Estimates, from a fitted model

# ML-estimated bandgap [electronvolts]; ML-estimated bulk modulus B [GPa]; ML-estimated Hill shear modulus [GPa]; ML-estimated θ_D [K]; ML-estimated mean atomic volume [Å³]
LiBr0.15I0.85, 5.84, 21, 12.1, 200, 26
K2NaTiO4, 4.47, 45, 18.9, 350, 16.6
TiRe5H5Br3, 1.73, 48, 28.6, 220, 14.8
Ti0.8Ru0.2O2, 1.53, 220, 90, 650, 10.6
CsTb9Se18Hg4, 1.51, 51, 20.7, 170, 28
DyLu3CuSe7, 1.49, 64, 29.3, 220, 24
Ga3.6In0.4PbS7, 2.88, 39, 20.8, 250, 23
AgGeB6 (Cmce), 2.07, 150, 102, 640, 10.1
Cd0.99Mg0.01Si, 0.86, 66, 27.9, 270, 20
Ca2ZrCu2S4, 1.46, 70, 37.5, 340, 19.2
Ge2Bi2Te4S, 0.44, 40, 20.2, 170, 29
BiI0.2Br0.8, 0.24, 20, 7.5, 110, 35
KY(VO3)2, 1.18, 150, 78, 550, 11.7
Na2Y4ZnGe2O12, 5.01, 110, 52, 460, 12.9
BeGa6Te10, 1.33, 36, 19.5, 210, 30
NaInGe3S8, 2.87, 27, 14.3, 240, 24